Q: What does ML-r2SCAN+rVV10 give for Be5H4NCl3 [C2/m]?
A: The conduction-band effective mass is 0.75 m₀.

Task: estimate the ML-r²SCAN result for Tb3CrTe6 [Pnnm].
Answer: conduction-band effective mass 0.44 m₀

Task: estimate the ML-r2SCAN+rVV10 result for Sr6Li9Mg4Bi2Sb9 [P21/c].
Answer: conduction-band effective mass 0.44 m₀

Task: estimate the ML-r²SCAN result for Li3CaAgAs2 [P2].
Answer: conduction-band effective mass 0.32 m₀

Task: estimate the ML-r2SCAN+rVV10 result for KNa3Np4Te8 [Fdd2].
Answer: conduction-band effective mass 0.57 m₀

Task: estimate the ML-r2SCAN+U result for Mg2V3Ni2PO14 [P1].
Answer: conduction-band effective mass 14.1 m₀

Q: What does ML-r2SCAN+U+rVV10 give for Suzuki phase Na6MnCl8?
A: The conduction-band effective mass is 2.19 m₀.

Task: estimate the ML-r²SCAN result for CuPdAlO4 [Imma].
Answer: conduction-band effective mass 0.80 m₀

Task: estimate the ML-r2SCAN+U result for Ni5Cr2O8 [Immm].
Answer: conduction-band effective mass 2.47 m₀

Q: What does ML-r2SCAN, without spin-orbit coupling, over all directions give for YScO2 [P63/mmc]?
A: The conduction-band effective mass is 1.08 m₀.

Q: What does ML-r²SCAN give for Li2MgSiO4 [Pc]?
A: The conduction-band effective mass is 0.52 m₀.

Q: What does ML-r2SCAN+rVV10 give for La2PSeF [I-4m2]?
A: The conduction-band effective mass is 0.36 m₀.

Q: What does ML-r2SCAN+rVV10 give for C10H12N6O2 [P21/c]?
A: The conduction-band effective mass is 4.6 m₀.

Task: estimate the ML-r2SCAN+U result for K2OsO2Cl4 [I4/mmm].
Answer: conduction-band effective mass 3.7 m₀

Task: estimate the ML-r2SCAN+rVV10 result for Tl2AgSbI6 [Fm-3m].
Answer: conduction-band effective mass 0.245 m₀

Q: What does ML-r²SCAN give for CsRbBaGa2H10 [C2/m]?
A: The conduction-band effective mass is 0.77 m₀.

Q: What does ML-r2SCAN+rVV10 give for C30H24CdN4O8 [P-1]?
A: The conduction-band effective mass is 9.3 m₀.

Task: estimate the ML-r2SCAN+rVV10 result for As4GeTe6Se [Pmn21].
Answer: conduction-band effective mass 0.253 m₀

Task: estimate the ML-r²SCAN result for Li5AgO4 [C2/m].
Answer: conduction-band effective mass 1.19 m₀

Q: What does ML-r2SCAN+rVV10 give for MgAs2O4 [P21/c]?
A: The conduction-band effective mass is 1.29 m₀.

Task: estimate the ML-r²SCAN result for Gd2CaO4 [C2/m].
Answer: conduction-band effective mass 0.84 m₀

Q: What does ML-r²SCAN give for Sr2Mg2Zn5As2N4 [Cmcm]?
A: The conduction-band effective mass is 0.197 m₀.

Task: estimate the ML-r2SCAN+rVV10 result for NaTl2AgCl4 [P2/m].
Answer: conduction-band effective mass 0.47 m₀

Task: estimate the ML-r²SCAN result for PrClF2 [P-3m1].
Answer: conduction-band effective mass 2.10 m₀

Q: What does ML-r²SCAN give for Bi11O16(PO4) [P1]?
A: The conduction-band effective mass is 3.6 m₀.

Q: What does ML-r2SCAN+U give for Ca2TaMoO6 [P21/c]?
A: The conduction-band effective mass is 1.02 m₀.

Task: estimate the ML-r2SCAN+U result for Ba3CaMo2O9 [C2].
Answer: conduction-band effective mass 1.71 m₀

Task: estimate the ML-r2SCAN+rVV10 result for AlOF [Pmmn].
Answer: conduction-band effective mass 0.48 m₀

Task: estimate the ML-r²SCAN result for La6Y3MgZrN11 [C2/m].
Answer: conduction-band effective mass 0.33 m₀

Task: estimate the ML-r2SCAN+U result for FrTlUBr6 [P-31c].
Answer: conduction-band effective mass 28 m₀

Q: What does ML-r2SCAN+rVV10 give for Fr4H3Cl [Pm-3m]?
A: The conduction-band effective mass is 0.41 m₀.

Task: estimate the ML-r2SCAN+rVV10 result for Na2CeUTe4 [P2/m].
Answer: conduction-band effective mass 3.6 m₀